YbRhSn (space group Pnma, No. 62) was studied in ML-r²SCAN, where its Poisson's ratio equals 0.36.
Within ML-r²SCAN, V8Si (space group I4/mmm, No. 139) is found to have a volume scaling exponent of the magnetic moment of 10.9.